InAg2Ca2 [Immm] was studied in ML-r2SCAN meta-GGA, where its electrical resistivity at 300 K equals 19.2 μΩ cm.
Within ML-PBEsol with spin–orbit coupling, CaAu2Si2 [I4/mmm] is found to have an electrical resistivity at 300 K of 14.4 μΩ cm.